Estimates, from a fitted model

Columns: ML-estimated electronic permittivity; ML-estimated atomic volume [Å^3]
Mg0.2Nb1.8Pb1.83O6.39: 5.7 14.00
GePdO<sub>4</sub>: 7.3 10.15
Pb<sub>0.7</sub>Sn<sub>0.3</sub>Te: 37.2 32.7
PtI: 8.9 26.6
MnNb2O9Pb3 (Pm-3m): 6.1 13.63
Ca<sub>3</sub>Sb<sub>2</sub>PtO<sub>9</sub>: 4.10 12.35
Cu<sub>0.07</sub>Zn<sub>0.93</sub>In<sub>2</sub>Se<sub>4</sub>: 6.8 26.6
LuScO3: 4.16 12.04